Estimates for ideal, clean interfaces

| Formula | Method | Remark | Work of separation [J/m²] |
|---|---|---|---|
| Pm-3m NdB6(111) on Fm-3m BaF2(111) | ML-predicted r²SCAN+rVV10 | this method failed a lab check: work of separation | 0.59 |
| film of TiSi₂ (111) [Fddd] on Pa (101) [I4/mmm] | ML-predicted r²SCAN+rVV10 | - | 3.5 |
| film of ZrPtGe (100) [Pnma] on PdHg (101) [P4/mmm] | ML-predicted r²SCAN+rVV10 | - | 3.07 |
| film of RhSi (110) [P2₁3] on TaP (103) [I4₁md] | ML-predicted r²SCAN+rVV10 | - | 2.08 |
| R-3c Ga2O3(0001) on F-43m GaSb(111)B | ML-predicted r²SCAN+rVV10 | - | 1.23 |
| film of SrBi₂Ta₂O₉ (100) [Cmc2₁] on Bi₂SiO₅ (100) [Cmc2₁] | ML-predicted r²SCAN+rVV10 | - | 2.79 |
| film of Os (101̄1) [P6₃/mmc] on MoO₂ (100) [P4₂/mnm] | ML-predicted r²SCAN+rVV10 | - | 2.76 |
| film of NbN (100) [Fm3̄m] on Mo₂N (101) [I4₁/amd] | ML-predicted r²SCAN+rVV10 | - | 3.69 |
| film of TaB₂ (0001) [P6/mmm] on Ca (111) [Fm3̄m] | ML-predicted r²SCAN+rVV10 | - | 2.97 |
| film of NiAl (110) [Pm3̄m] on CuAlSe₂ (101) [I4̄2d] | ML-predicted r²SCAN+rVV10 | this method failed a lab check: work of separation | 1.2 |
| film of Ba₂ZnN₂ (001) [I4/mmm] on Ga₂Te₅ (121) [I4/m] | ML-predicted r²SCAN+rVV10 | - | 0.84 |
| film of Sr₃P₂O₈ (011̄2) [R3̄m] on Ca₄P₂O (001) [I4/mmm] | ML-predicted r²SCAN+rVV10 | - | 0.89 |
| R-3m B13C2(01-12) on Pnnm CuSe2(010) | ML-predicted r²SCAN+rVV10 | - | 2.26 |
| Cmcm ScSi(111) on F-43m GaN(110) | ML-predicted r²SCAN+rVV10 | this method failed a lab check: work of separation | 2.7 |
| film of Ni₅Ge₃ (110) [C2] on Hf (0001) [P6₃/mmc] | ML-predicted r²SCAN+rVV10 | - | 4.2 |
| film of TiC (100) [Fm3̄m] on As₂O₅ (100) [P2₁2₁2₁] | ML-predicted r²SCAN+rVV10 | this method failed a lab check: work of separation | 1.95 |